Machine-learning estimates, not calculations

surrogate r2SCAN+rVV10 gives MnAl(001) [P4/mmm] on top of PtSi(011) [Pnma] a work of separation of 3.03 J m-2.
surrogate r2SCAN+rVV10 predicts that Ca(001) on Ta-terminated 211 MAX-type Ta2AlC(0001) (remark: this method has passed no lab check, and failed one on pairs that react) has a work of separation of 2.2 J m-2.
surrogate r2SCAN+rVV10 gives P-6m2 TaN(11-20) on I-4 Ti3Ge(101) a work of separation of 4.2 J m-2.
surrogate r2SCAN+rVV10 predicts that ScPt(110) [Pm-3m] on top of CuAl2(110) [I4/mcm] has a work of separation of 2.65 J m-2.
surrogate r2SCAN+rVV10 gives MgO(100) [Fm-3m] on top of PbSe(110) [Fm-3m] a work of separation of 0.48 J m-2.
surrogate r2SCAN+rVV10 predicts that NdZn(111) [Pm-3m] on top of AuI(001) [P4_2/ncm] (remark: this method failed a lab check: work of separation) has a work of separation of 1.78 J m-2.
surrogate r2SCAN+rVV10 gives KCuO2(010) [Cmcm] on top of CuInS2(101) [I-42d] a work of separation of 0.24 J m-2.
surrogate r2SCAN+rVV10 gives Pnma HfSi(001) on I41md NbP(101) a work of separation of 2.66 J m-2.
surrogate r2SCAN+rVV10 gives SrAgP(0001) [P6_3/mmc] on top of SrSe(100) [Fm-3m] a work of separation of 0.53 J m-2.
surrogate r2SCAN+rVV10 predicts that LuMg(100) [Pm-3m] on top of LaAlO3(10-14) [R-3c] (remark: this method failed a lab check: work of separation) has a work of separation of 2.08 J m-2.
surrogate r2SCAN+rVV10 gives Sr(0001) [P6_3/mmc] on top of SrH2(001) [Pnma] (remark: this method failed a lab check: work of separation) a work of separation of 0.7 J m-2.
surrogate r2SCAN+rVV10 predicts that WN(10-12) [P-6m2] on top of NaN3(01-12) [R-3m] (remark: this method failed a lab check: work of separation) has a work of separation of 2.28 J m-2.
surrogate r2SCAN+rVV10 predicts that P63/mmc Zr3Al3C5(0001) on Fm-3m ThSe(100) has a work of separation of 1.72 J m-2.
surrogate r2SCAN+rVV10 predicts that Mg(0001) [P6_3/mmc] on top of SrWO4(101) [I4_1/a] (remark: this method failed a lab check: work of separation) has a work of separation of 0.47 J m-2.
surrogate r2SCAN+rVV10 predicts that ThRh3(100) [Pm-3m] on top of LaSb(100) [Fm-3m] has a work of separation of 3.06 J m-2.
surrogate r2SCAN+rVV10 predicts that TmIn3(110) [Pm-3m] on top of Pd3S(001) [Cmcm] has a work of separation of 3.21 J m-2.
surrogate r2SCAN+rVV10 gives Sr(001) on FeB-type TiSi(110) (remark: this method has passed no lab check, and failed one on pairs that react) a work of separation of 1.53 J m-2.
surrogate r2SCAN+rVV10 predicts that YPtSb(110) [F-43m] on top of CsCuO(110) [Cmcm] has a work of separation of 0.41 J m-2.
surrogate r2SCAN+rVV10 gives Fm-3m TiC(100) on Cmcm TiSi2(001) a work of separation of 2.35 J m-2.
surrogate r2SCAN+rVV10 gives TiC(100) [Fm-3m] on top of Ti5Se4(110) [I4/m] a work of separation of 1.17 J m-2.
surrogate r2SCAN+rVV10 gives TaSb2(20-1) [C2/m] on top of LaMg3(110) [Fm-3m] a work of separation of 1.9 J m-2.
surrogate r2SCAN+rVV10 predicts that CdSe(11-20) [P6_3mc] on top of CdSnAs2(110) [I-42d] has a work of separation of 0.47 J m-2.
surrogate r2SCAN+rVV10 predicts that Sn(110) [I4_1/amd] on top of AlInAs2(100) [P-4m2] [zincblende (110)] (remark: this method failed a lab check: work of separation) has a work of separation of 0.87 J m-2.
surrogate r2SCAN+rVV10 gives Co2MnGe(100) [Fm-3m] on top of NaF(100) [Fm-3m] (remark: this method failed a lab check: work of separation) a work of separation of 0.61 J m-2.